Dy (110) in #229 | ML-r2SCAN | surface energy 0.98 J/m2